According to ML-r2SCAN, AgLiSb [F-43m] has a zero point energy of 27.7 meV/atom. According to ML-r2SCAN+rVV10, against HSE06's band edges, a Mg_C center in carbon (C) [R-3m] has a defect's deepest level, from the nearer band edge of 0.432 eV. At the ML-r2SCAN level, O5In6 [Immm] shows a resistivity times mean free path of 37.0 ×10⁻¹⁶ Ω m². At the ML-r2SCAN shifted to the HSE06 gap level, Bi2ScBa3Cs2Sb3 [I-4] shows an efficiency of an ideal solar cell 0.5 μm thick by direct absorption of 26.1 %. At the ML-r2SCAN level, Ga4V3Sc6Hf3N4 [P4/mmm] shows an interband ε2 (0.5 eV) of 21.9. At the ML-r2SCAN level, Ir4Al7Mn3Ti7Sc3 [Imma] shows a daylight through a 10 nm film of 22.0 %. At the ML-r2SCAN level, the (111) facet of Pt3Ca [Pm-3m] shows a tensile surface stress averaged over directions of 2.63 N/m. According to ML-r2SCAN with HSE06's shift, a-Si0.44Sr0.38Al0.18O1.53 (remark: a learned potential made the glass; this method failed a lab check) has a refractive index at 633 nm of 1.618. According to ML-r2SCAN+rVV10 with HSE06 band edges, the Hf3AlN(010) [Cmcm]/Ag2GeO3(001) [P2_12_12_1] interface (remark: this method failed a lab check) has a hole barrier of 1.38 eV. According to ML-r2SCAN+U, W2Re2O13 [C2] (at 300 K) has a median free path (heat carriers) of 12.7 nm. According to ML-r2SCAN, Se3PtAl4 [P4/mmm] has a Poisson ratio of 0.293. According to ML-r2SCAN, LiZn2Bi [P-4m2] has a density of 7.04 g/cm³. According to ML-DD-r2SCANH with spin-orbit coupling, Ga2InAgSe4 [I-4] has an excess of the least direct gap over the band gap by DD-r2SCANH of 0.011 eV. According to ML-r2SCAN+rVV10, C14H10F6N2 [P-1] has a density of 1.68 g/cm³. At the ML-r2SCAN level, AsBe2Ru [P4/mmm] shows a width of hyperbolic range of 0.001 eV. According to ML-r2SCAN, potassium cuprate(III) (KCuO2) [Cmcm] (300 K) has a median speed (heat carriers) of 3.83 km/s.